crystal & symmetry & system & theory & result \\
\hline
IrPd$_7$Sb$_8$ & P$\bar{3}$m1 & (10$\bar{1}$2)-oriented surface & ML-RPBE & adsorption energy of CO by RPBE -1.1 eV \\
ZnAg & R$\bar{3}$m & (0001)-oriented surface & ML-DFT (r2SCAN) & adsorption energy of CO by r2SCAN -0.2 eV \\
YZr$_4$Te$_2$Ir$_3$S$_{14}$ & I4mm & (101)-oriented surface & ML-RPBE & adsorption energy of CH3 by RPBE 0.3 eV \\
Zr$_2$Ru$_5$B$_2$Sb & P4/mbm & (310)-oriented surface & an ML model of the study of adsorption in HSE06 (starting from r2SCAN's structures) & adsorption energy of CH3 by HSE06 -0.1 eV \\